Surrogate-model predictions

ML-r2SCAN+rVV10 gives rhombohedral PdCoO<sub>2</sub>(01-12) grown on orthorhombic BaMgF<sub>4</sub>(010) (remark: this method failed a lab check: work of separation) a work of separation of 0.67 J/m².
ML-r2SCAN+rVV10 predicts that orthorhombic CsPbBr<sub>3</sub>(010) grown on cubic NaBr(100) has a work of separation of 0.37 J/m².
ML-r2SCAN+rVV10 predicts that cubic TiIr<sub>3</sub>(110) grown on orthorhombic BaAu<sub>2</sub>P<sub>4</sub>(001) (remark: this method failed a lab check: work of separation) has a work of separation of 3.53 J/m².
ML-r2SCAN+rVV10 predicts that P3112 V6C5(0001) on P63/mmc C(0001) has a work of separation of 0.42 J/m².
ML-r2SCAN+rVV10 predicts that bcc Ta(111) grown on tetragonal ZnGeP<sub>2</sub>(110) (remark: this method failed a lab check: work of separation) has a work of separation of 3.77 J/m².
ML-r2SCAN+rVV10 predicts that tetragonal TeO<sub>2</sub>(100) grown on orthorhombic SrSi<sub>6</sub>N<sub>8</sub>(010) has a work of separation of 1.64 J/m².
ML-r2SCAN+rVV10 gives hexagonal MnSb(10-10) grown on cubic Ta<sub>3</sub>Al<sub>2</sub>C(110) a work of separation of 2.51 J/m².
ML-r2SCAN+rVV10 gives cubic ErSb(100) grown on tetragonal Hf<sub>5</sub>Te<sub>4</sub>(110) a work of separation of 0.87 J/m².
ML-r2SCAN+rVV10 predicts that B2 TiTc(110) grown on cubic ZnSe<sub>2</sub>(110) (remark: this method failed a lab check: work of separation) has a work of separation of 3.08 J/m².
ML-r2SCAN+rVV10 predicts that hexagonal Hf<sub>3</sub>Al<sub>3</sub>C<sub>5</sub>(0001) grown on rhombohedral SrCN<sub>2</sub>(01-12) (remark: this method failed a lab check: work of separation) has a work of separation of 1.33 J/m².
ML-r2SCAN+rVV10 predicts that orthorhombic NiGe(001) grown on tetragonal BaO<sub>2</sub>(110) (remark: this method failed a lab check: work of separation) has a work of separation of 0.73 J/m².
ML-r2SCAN+rVV10 predicts that perovskite GdGaO<sub>3</sub>(100) grown on wurtzite-derived Zn<sub>2</sub>PN<sub>3</sub>(100) has a work of separation of 1.22 J/m².